Estimates, from a fitted model

# ML-estimated band gap E_g [eV]
CaZnSeS: 3.23
SrSi0.2Zn1.8N2: 2.02
GdK5O16W4: 4.32
HgK2S8Sb4: 1.95
GeNa2Se3 (space group Cc, no. 9): 2.38
AlAs0.95V0.05O4: 5.28
Ag3LiS8Te2: 1.87
KGaTe2 (potassium gallium telluride): 1.65